Estimates for ideal, clean interfaces

crystal & method & remark & ideal work of separation (W$_{sep}$) [J/m2] \\
\hline
Ag$_3$Sn (001) grown on molybdenum monocarbide (10-10) & surrogate r2SCAN+rVV10 & - & 1.99 \\
I4/mmm HfH2(112) on I4/mcm Fe2B(001) & surrogate r2SCAN+rVV10 & - & 2.98 \\
R-3m SrSn2As2(0001) on Pm-3m ZrRu(110) & surrogate r2SCAN+rVV10 & - & 1.87 \\
InGaSb$_2$ (112) [zincblende (110)] grown on lead selenide (100) & surrogate r2SCAN+rVV10 & - & 0.38 \\
Fm-3m BaO(100) on I-42d CuAlS2(110) & surrogate r2SCAN+rVV10 & - & 0.89 \\
TiGa$_3$ (001) grown on zirconium dodecaboride (100) & surrogate r2SCAN+rVV10 & - & 3.82 \\
I-42d CuBS2(101) on C2/m Sc2Si2O7(110) & surrogate r2SCAN+rVV10 & - & 0.56 \\
manganese bismuth (10-10) grown on Ca$_3$SiO (110) & surrogate r2SCAN+rVV10 & this method failed a lab check: work of separation & 1.08 \\
Cmcm HfGe2(001) on P4/nmm TaMoN(001) & surrogate r2SCAN+rVV10 & - & 1.58 \\
vanadium nitride (100) grown on Zr$_5$Al$_3$C (10-10) & surrogate r2SCAN+rVV10 & - & 2.56 \\
HoMg (100) grown on molybdenum monocarbide (11-20) & surrogate r2SCAN+rVV10 & - & 3.53 \\
ruthenium aluminide (110) grown on ruthenium dioxide (110) & surrogate r2SCAN+rVV10 & - & 3.13 \\
strontium pyroborate (001) grown on rhombohedral lanthanum aluminate (01-12) & surrogate r2SCAN+rVV10 & - & 1.5 \\
chromium aluminum carbide (0001) grown on niobium diboride (11-20) & surrogate r2SCAN+rVV10 & - & 4.9 \\
tetragonal molybdenum dioxide (100) grown on niobium disilicide (10-10) & surrogate r2SCAN+rVV10 & - & 2.38 \\
P63/mmc Ru(0001) on P-3m1 SrMg2N2(10-11) & surrogate r2SCAN+rVV10 & this method failed a lab check: work of separation & 1.63 \\